Surrogate-model predictions

zinc-blende SiGe (F-43m), vacancy–lithium defect pair (v_Ge–Li_i), chemically ordered alloy / ML-HSE / binding energy (positive if they attract) (v_Ge(-3) + Li_i(+1) → v_Ge–Li_i(-2)): 1.8 eV
alpha-aluminum(III) oxide, lithium–oxygen defect pair (Li_Al–O_Al) / estimated HSE / binding energy (positive if they attract) (between neutral defects): 4.08 eV
monoclinic zirconium(IV) oxide, oxygen–manganese defect pair (O_Zr–Mn_i) / ML-predicted HSE / binding energy (positive if they attract) (O_Zr(-3) + Mn_i(0) → O_Zr–Mn_i(-3)): 2.72 eV
CoSi2 (cobalt disilicide) (Fm-3m), diffusion of silicon-site antimony via silicon vacancies, fluorite-type / ML-r²SCAN / migration barrier: 2.09 eV
diamond cubic elemental silicon (Fd-3m), magnesium–manganese defect pair (Mg_Si–Mn_i) / surrogate HSE (remark: shallow levels aren't counted) / transition level above valence band (+1/0): 0.5 eV
SiC (carborundum) (F-43m), diffusion of silicon-site cobalt via silicon vacancies, 3C, neutral / surrogate HSE / migration barrier: 4.69 eV
zinc-blende indium monophosphide (F-43m), copper–vacancy defect pair (Cu_In–v_In) / surrogate HSE / binding energy (positive if they attract) (Cu_In(-2) + v_In(0) → Cu_In–v_In(-2)): 0.47 eV
ZrSiO4 (zirconium(IV) silicate) (I4_1/amd), lithium–vacancy defect pair (Li_Si–v_O) / ML-predicted HSE / binding energy (positive if they attract) (Li_Si(+1) + v_O(+2) → Li_Si–v_O(+3)): 1.31 eV